Within ML-r2SCAN shifted to the HSE06 gap, BF$_{8}$FeH$_{3}$Mg$_{3}$Ra [P2$_{1}$2$_{1}$2$_{1}$] is found to have a n$_{c}$(589 nm) of 1.60.

Within ML-r2SCAN+U shifted to the HSE06 gap, O$_{5}$VW [C2/m] is found to have a n$_{c}$(589 nm) of 2.41.

Within ML-r2SCAN shifted to the HSE06 gap, CaF$_{9}$Fr$_{3}$Pb$_{2}$ [P-3m1] is found to have a n$_{c}$(589 nm) of 1.69.

Within ML-r2SCAN shifted to the HSE06 gap, Ba2Sr2Tl6O13 [P31m] is found to have a n$_{c}$(589 nm) of 2.35.

Within ML-r2SCAN shifted to the HSE06 gap, LiMgNpSe$_{3}$ [Cmcm] is found to have a n$_{c}$(589 nm) of 2.76.

Within ML-r2SCAN shifted to the HSE06 gap, KCaSbO4 [I4mm] is found to have a n$_{c}$(589 nm) of 1.84.

HgI$_{3}$Rb [Cm] was studied in ML-r2SCAN+rVV10 shifted to the HSE06 gap, where its n$_{c}$(589 nm) equals 2.39.

Within ML-r2SCAN shifted to the HSE06 gap, Al$_{2}$O$_{13}$Ra$_{5}$Y$_{2}$Zr [P6$_{3}$/mmc] is found to have a n$_{c}$(589 nm) of 1.93.

Within ML-r2SCAN shifted to the HSE06 gap, defect chalcopyrite Al$_{2}$Se$_{4}$Zn is found to have a n$_{c}$(589 nm) of 2.50.

GeO$_{6}$TeZn [R3] was studied in ML-r2SCAN shifted to the HSE06 gap, where its n$_{c}$(589 nm) equals 1.94.

Mg$_{2}$N$_{2}$Sr [I4/mcm] was studied in ML-r2SCAN shifted to the HSE06 gap, where its n$_{c}$(589 nm) equals 2.36.

Within ML-r2SCAN+rVV10 shifted to the HSE06 gap, As$_{3}$S$_{6}$Tb [P2$_{1}$/m] is found to have a n$_{c}$(589 nm) of 3.39.

Within ML-r2SCAN shifted to the HSE06 gap, Sr2SmCu2NbO8 [P4/mmm] is found to have a n$_{c}$(589 nm) of 2.10.

CaCo$_{2}$O$_{6}$Ta [R3] was studied in ML-r2SCAN+U shifted to the HSE06 gap, where its n$_{c}$(589 nm) equals 2.19.

Within ML-r2SCAN+rVV10 shifted to the HSE06 gap, Rb2YGaCl6 [R-3] is found to have a n$_{c}$(589 nm) of 1.79.

Within ML-r2SCAN+rVV10 shifted to the HSE06 gap, BiBrI$_{2}$ [Cmcm] is found to have a n$_{c}$(589 nm) of 2.80.

Mg$_{3}$MnSe$_{4}$ [P-4m2] was studied in ML-r2SCAN+rVV10 shifted to the HSE06 gap, where its n$_{c}$(589 nm) equals 2.21.

Within ML-r2SCAN shifted to the HSE06 gap, Li$_{3}$O$_{8}$PdSc$_{3}$ [R-3m] is found to have a n$_{c}$(589 nm) of 2.01.

Within ML-r2SCAN+U shifted to the HSE06 gap, Cl$_{4}$CoLi [Imma] is found to have a n$_{c}$(589 nm) of 2.20.

Ba$_{3}$Mo$_{3}$O$_{14}$Sc$_{2}$Te [C2/m] was studied in ML-r2SCAN shifted to the HSE06 gap, where its n$_{c}$(589 nm) equals 2.23.

Within ML-r2SCAN shifted to the HSE06 gap + SOC, AuBiO$_{2}$ [R-3m] is found to have a n$_{c}$(589 nm) of 2.64.

BaCa$_{2}$Cl$_{8}$Pb [P2/m] was studied in ML-r2SCAN shifted to the HSE06 gap + SOC, where its n$_{c}$(589 nm) equals 1.82.

GeMgS$_{4}$Sr [Fdd2] was studied in ML-r2SCAN+rVV10 shifted to the HSE06 gap, where its n$_{c}$(589 nm) equals 2.25.

Tl2CoZn3(AsO4)6 [R3] was studied in ML-r2SCAN+U shifted to the HSE06 gap, where its n$_{c}$(589 nm) equals 2.16.